Surrogate-model predictions

monoclinic HfO2 (P21/c), complex of F on the O site and La at a Hf site by ML-predicted HSE06 -> binding energy (positive if they attract) (between neutral defects) 5.35 eV
wurtzite GaN, Ta_Ga-Be_i complex by ML-HSE06 -> complex binding energy with E_F at the valence band's top -1.7 eV
rhombohedral LaAlO3, Co at an interstitial site and the N-on-O substitution on neighbouring sites by ML-predicted HSE06 (remark: shallow levels aren't counted) -> energy of the +2/+1 transition above the valence band top 1.84 eV
hexagonal La2O3 (P-3m1), S in place of one O atom next to Y replacing a La atom by ML-HSE06 -> binding energy for S_O(0) + Y_La(0) → S_O–Y_La(0) 0.33 eV
bixbyite In2O3, complex of Al replacing an In atom and Be at an In site by surrogate HSE06 -> binding energy of the pair in charge state 0 0.15 eV
α-Al2O3 (R-3c), Si_Al substitution paired with an extra, interstitial Cr atom by ML-estimated HSE06 (remark: shallow levels aren't counted) -> (-2/-3) level measured from the valence band maximum 7.76 eV
diamond cubic Si (Fd-3m), C on the Si sublattice and Ag substituting for Si side by side by ML-predicted HSE06 (remark: shallow levels aren't counted) -> +1/0 thermodynamic level (from VBM) 0.11 eV
2H-WS₂ (#194), calcium-for-tungsten substitution paired with the vanadium interstitial by ML-estimated HSE06 -> pairing energy for (Ca(W)-vanadiumᵢ)⁻ formed from Ca(W)²⁻ + vanadiumᵢ⁺ (energy cost of separating the pair) 1.45 eV
zinc-blende GaAs (F-43m), substitutional W on the Ga site next to the Cu_Ga substitutional defect by estimated HSE06 -> neutral-state association energy 1.79 eV
wurtzite ZnO, B on the Zn sublattice in the first coordination shell of Lu occupying one Zn site by estimated HSE06 -> binding energy for all-neutral constituents -0.23 eV
InGaZnO4 (P2/m), F_O-Re_Ga complex, an ordered alloy by surrogate HSE06 -> binding energy for F_O(+1) + Re_Ga(+2) → F_O–Re_Ga(+3) -0.83 eV
4H-SiC, first-neighbour pair formed by a single Be atom replacing Si and Te substituting for C by ML-predicted HSE06 -> binding energy (positive if they attract) (Be_Si(-2) + Te_C(+2) → Be_Si–Te_C(0)) 3.5 eV